Machine-learning estimates, not calculations

[ML-estimated r2SCAN+rVV10] Pmmn Ag3Sn(001) on Pnma CaSc2O4(001) (remark: this method failed a lab check: work of separation): ideal work of separation = 0.99 J/m^2
[ML-estimated r2SCAN+rVV10] trigonal Ti3O(10-10) on cubic Yb(110): ideal work of separation = 1.92 J/m^2
[ML-estimated r2SCAN+rVV10] tetragonal NbPd3(112) on trigonal TiTe2(0001): ideal work of separation = 1.56 J/m^2
[ML-estimated r2SCAN+rVV10] B2 YAg(100) on orthorhombic InGaN2(100) [wurtzite (11-20)] (remark: this method failed a lab check: work of separation): ideal work of separation = 3.26 J/m^2